Rough figures, taken from calculations and perturbed at random

## bixbyite Sc2O3, vacancy of O next to a vacancy of O
approximate HSE06 results
binding energy (positive if they attract) (v_O(+2) + v_O(+2) → v_O–v_O(+4)): -0.84 eV

## wurtzite AlN (space group P63mc), S occupying one N site in the first coordination shell of Hf on the Al sublattice
approximate HSE06 results
binding energy when E_F lies at mid-gap: -0.97 eV